ML-r2SCAN gives orthorhombic Pd<sub>10</sub>Ir<sub>2</sub>Mg<sub>9</sub>Ca<sub>3</sub> [Immm] a R(450 nm) of 56.5 %. ML-r2SCAN gives orthorhombic GaYCa [Pnma] a R(450 nm) of 49.6 %. ML-r2SCAN gives cubic MnCoFZn [F-43m] a R(450 nm) of 42.3 %. ML-r2SCAN predicts that W9C4 [R32] has a R(450 nm) of 53.0 %. ML-r2SCAN gives Zr5As [Cmmm] a R(450 nm) of 52.9 %. ML-r2SCAN predicts that monoclinic Pt<sub>2</sub>IrRhLa<sub>8</sub> [P2/m] has a R(450 nm) of 38.8 %. ML-r²SCAN+rVV10 predicts that orthorhombic SnLa<sub>3</sub>Sb [Cmmm] has a R(450 nm) of 43.0 %. ML-r2SCAN gives triclinic Co<sub>4</sub>ScZr [P-1] a R(450 nm) of 55.6 %. ML-r2SCAN predicts that hexagonal SnCu<sub>2</sub>Hf [P6<sub>3</sub>/mmc] has a R(450 nm) of 52.4 %. ML-r2SCAN predicts that tetragonal Sn<sub>8</sub>Au<sub>2</sub>Pd<sub>3</sub> [P4<sub>2</sub>] has a R(450 nm) of 68.5 %. ML-r2SCAN gives rhombohedral Sc<sub>4</sub>NbZn<sub>2</sub>Ge<sub>2</sub>PdPt<sub>5</sub> [R-3m] a R(450 nm) of 46.2 %. ML-r2SCAN predicts that cubic Ba<sub>3</sub>Sc<sub>8</sub>Si<sub>7</sub>Pd<sub>14</sub>Rh<sub>3</sub> [P2<sub>1</sub>3] has a R(450 nm) of 46.2 %.